{"formula": "YCu8RhF20", "sg": "I422", "case": "(101)-oriented surface", "xc": "ML-r²SCAN", "work function [eV]": 6.1}
{"formula": "orthorhombic InVO4(011) contacted by cubic PrCd(100)", "xc": "ML-r2SCAN+rVV10 with HSE06 band edges", "remark": "this method failed a lab check; 4f levels left out", "electron barrier [eV]": 0.6}
{"formula": "Ni8MnO9", "sg": "P-31m", "case": "at T = 300 K", "xc": "ML-r2SCAN+U", "isotopically pure lattice thermal conductivity [W/(m K)]": 17}
{"formula": "Ca6Ti3Ta5C14", "sg": "P2/m", "xc": "ML-r²SCAN", "estimated band gap [eV]": 0.0}
{"formula": "Pm-3m YbHg(100) on I4/mmm SnF4(001)", "xc": "ML-r2SCAN+rVV10 with HSE06 band edges", "remark": "this method failed a lab check", "electron barrier [eV]": -0.1}
{"formula": "crystalline Ta3MoN4 gate on a-ZrO2, with 4.5 O/nm² at the interface", "xc": "ML-r²SCAN", "remark": "a learned potential made the glass", "unrelaxed work of separation [J/m²]": 4.7}
{"formula": "orthorhombic V2C(010) on top of monoclinic La2Si2O7(011)", "xc": "ML-r2SCAN+rVV10", "remark": "this method failed a lab check", "work of separation [J/m²]": 1.7}
{"formula": "Ni(SO4)2", "sg": "C2/m", "xc": "ML-PBEsol+U", "electronic permittivity": 5.9}
{"formula": "Mg2Ti5Cd2P2O19", "sg": "Cmme", "xc": "ML-HSE", "estimated band gap [eV]": 4.1}
{"formula": "amorphous silicon-carbon-hydrogen (9 at.% Si, 78 at.% C and 13 at.% H, mass density 2.051 g cm⁻³)", "xc": "ML-r2SCAN+rVV10", "remark": "a learned potential made the glass", "formation energy [eV/atom]": 0.4}
{"formula": "AsNb2O7", "sg": "P1", "xc": "ML-r²SCAN", "electronic permittivity": 5.0}
{"formula": "Ag2GaBSe4", "sg": "F-43m", "xc": "ML-r²SCAN", "mean lattice thermal conductivity with one isotope of each element at 300 K by the Boltzmann equation in r2SCAN [W/(m K)]": 0.7}
{"formula": "Ba39Ca9CoSbRh2", "sg": "Immm", "case": "Rh migration by the vacancy mechanism, path: the easiest", "xc": "ML-r2SCAN on a learned potential's paths", "migration barrier [eV]": 1.6}
{"formula": "Mg5Al5In5Te8S12", "sg": "P21", "xc": "ML-HSE", "electronic permittivity": 5.4}
{"formula": "CsAgBe2F6", "sg": "C2/c", "xc": "ML-r²SCAN", "hole mass [m_e]": 24}
{"formula": "cubic Ag3PO4(110) on top of orthorhombic OsP2(010)", "xc": "ML-r2SCAN+rVV10", "remark": "this method failed a lab check", "work of separation [J/m²]": 1.4}
{"formula": "amorphous Mg48Si35Hf17 oxynitride with 50% N", "xc": "ML-r2SCAN+rVV10", "remark": "a learned potential made the glass", "formation energy [eV/atom]": -2.1}
{"formula": "TaCoGaAl", "sg": "F-43m", "xc": "ML-r²SCAN", "formation energy [eV/atom]": -0.2}
{"formula": "amorphous Ti47Si41Ta12 oxide", "xc": "ML-r2SCAN+rVV10", "remark": "a learned potential made the glass", "Young's modulus [GPa]": 79}
{"formula": "orthorhombic AlGaN2(010) [wurtzite (10-10)]/tetragonal BaSrTi2O6(110) [perovskite (100)] heterojunction", "xc": "ML-r2SCAN+rVV10 with HSE06 band edges", "valence offset (film less substrate) [eV]": 0.8}
{"formula": "In0.8125Ga0.1875As0.375P0.625/Cd0.6875Mg0.3125S0.75Te0.25 on InP0.75Sb0.25(110)", "xc": "ML-HSE06 + spin-orbit coupling", "remark": "this method failed a lab check", "electron barrier from the first layer into the second [eV]": 0.4}
{"formula": "Ca0.5Pb0.5Zr0.5Sn0.5O3/AgSbO3 on PrScO3(001)", "xc": "an ML model of a dielectric-dependent hybrid + spin-orbit coupling", "remark": "this method failed a lab check", "electron barrier from the first layer into the second [eV]": -3.5}
{"formula": "1L WS2 channel with an a-B0.5Zr0.5O1.07N0.46 dielectric", "xc": "ML-r2SCAN with hybrid band edges", "remark": "a learned potential made the glass; this method failed a lab check", "electron barrier [eV]": 1.3}
{"formula": "BaZn3Se4", "sg": "I-42m", "case": "(102)-oriented surface, from the bulk band edges", "xc": "ML-HSE", "ionization energy [eV]": 5.5}
{"formula": "Cd2Si2AsP3", "sg": "C2", "case": "Li_Cd", "xc": "ML-HSE", "remark": "further charges may be stable", "transition level above valence band (0/-1) [eV]": 0.0}
{"formula": "ScTi7Ge8Pt14Au2", "sg": "P4/mmm", "xc": "ML-r²SCAN", "formation energy [eV/atom]": -0.8}
{"formula": "Ba7Ta2InSn16Ru14", "sg": "R3", "case": "(0001)-oriented surface", "xc": "ML-RPBE", "adsorption energy of CO by RPBE [eV]": -1.5}
{"formula": "CuGeIr4", "sg": "C2/m", "case": "(201)-oriented surface", "xc": "ML-BEEF-vdW, on RPBE's structures", "adsorption energy of CO by BEEF-vdW [eV]": -1.9}
{"formula": "SnCuAs", "sg": "Pnma", "case": "neutral Vac_Cu, under copper-rich conditions", "xc": "ML-r²SCAN", "formation energy [eV]": 0.2}
{"formula": "CuMnO2", "sg": "R-3m", "xc": "ML-r2SCAN+U and HSE06", "electronic permittivity": 6.1}
{"formula": "RuRh3In4", "sg": "Cmmm", "xc": "ML-GGA-PBEsol", "formation energy [eV/atom]": -0.3}
{"formula": "CsAgBr2", "sg": "P4/nmm", "xc": "ML-r2SCAN and r2SCAN+rVV10", "electronic permittivity": 3.3}